Values estimated by a neural network for possibly hypothetical materials:

Q: What does ML-r2SCAN+rVV10 give for Pm-3m Pd3Sn(100) on Fm-3m Cu(110), fit 4?
A: The contact potential is 0.42 eV.

Q: What does ML-r2SCAN+rVV10 give for CoSn₂(110) on top of HfB₁₂(111), lattice match 4?
A: The contact potential is -1.37 eV.